Surrogate-model predictions

Within estimated r²SCAN+rVV10, a film of CuPd(110) on alumina(100) (β-gallia structure) (remark: this method failed a lab check: a work of adhesion's change between two substrates) is found to have an interfacial work of separation of 0.78 J/m2.
Within estimated r²SCAN+rVV10, Fm-3m ThP(100) on P63/mmc Zn(0001) is found to have an interfacial work of separation of 1.37 J/m2.
a film of lead(001) on N-terminated tantalum nitride (10−12) (tungsten carbide structure) was studied in estimated r²SCAN+rVV10 (remark: this method has passed no lab check, and failed one on pairs that react), where its interfacial work of separation equals 0.89 J/m2.
Within estimated r²SCAN+rVV10, a film of dititanium nitride (210) on titanium silicon carbide (0001) is found to have an interfacial work of separation of 4.49 J/m2.
Within estimated r²SCAN+rVV10, a film of platinum(111) on cesium hexachlorostannate (110) (remark: this method failed a lab check: work of separation) is found to have an interfacial work of separation of 0.48 J/m2.
Within estimated r²SCAN+rVV10, a film of indium monotelluride (111) on tantalum dioxide (101) is found to have an interfacial work of separation of 1 J/m2.
Within estimated r²SCAN+rVV10, P4/mmm MnPt(110) on Fm-3m BaO(100) (remark: this method failed a lab check: work of separation) is found to have an interfacial work of separation of 1.2 J/m2.
Within estimated r²SCAN+rVV10, Fm-3m Xe(110) on C2/m Al2O3(100) is found to have an interfacial work of separation of 0.15 J/m2.